# Approximate values from a learned model for materials that may not exist (not first-principles results)

Q: What does ML-r2SCAN give for orthorhombic KPdPaS₃ (space group Cmcm) (temperature: 300)?
A: The κL (avg., isotopically pure, 300 K, r2SCAN-BTE) is 1.5 W/(m K).

Q: What does ML-r2SCAN give for CdAlPS (space group R3m)?
A: The κL (avg., isotopically pure, 300 K, r2SCAN-BTE) is 19 W/(m K).